Estimated by a model fitted to DFT

Compound	Space group	System	Method	Remark	Result
zinc blende gallium arsenide	-	complex of a vacant As site and Co at an interstitial site	estimated HSE06	-	E_bind (Va(As)^{-1} + Co(i)^{+1} + e⁻ ⇌ (Va(As)-Co(i))^{-1}, energy cost of separating the pair) 1.29 eV
monoclinic HfO2	P21/c	As on Hf's site next to C on O's site	ML-predicted HSE06	-	E_bind (As(Hf)^{-1} + C(O)^{-2} ⇌ (As(Hf)-C(O))^{-3}, energy cost of separating the pair) 0.5 eV
4H-silicon carbide	-	complex of a Cl-on-Si substitution and H at an interstitial site	ML-estimated HSE06	shallow levels aren't counted	transition level ε(-1/0) measured from the VBM 2.59 eV
InGaZnO4 (IGZO)	P2/m, No. 10	complex of a K-on-In substitution and a Te-on-O substitution, ordered alloy	ML-estimated HSE06	-	E_bind (Fermi level in the middle of the gap, energy cost of separating the pair) 1.5 eV
ZrO2	P21/c	Mn migration by the interstitial mechanism, monoclinic, charge +4	ML-estimated r2SCAN	-	migration barrier 2.42 eV
hexagonal germanium dioxide	-	complex of a Li-on-Ge substitution and a Sr-on-Ge substitution	ML-predicted HSE06	-	E_bind (Li(Ge)^{0} + Sr(Ge)^{0} ⇌ (Li(Ge)-Sr(Ge))^{0}, energy cost of separating the pair) 3.73 eV
beta-Ga2O3	C2/m	Mo on Ga's site next to Y on Ga's site	ML-predicted HSE06	-	E_bind (neutral pair from neutral constituents, energy cost of separating the pair) 0.07 eV
WS2 (tungsten disulfide)	P63/mmc, No. 194	Be(i) migration, bulk 2H, q = +2	surrogate r2SCAN	-	migration barrier 0.63 eV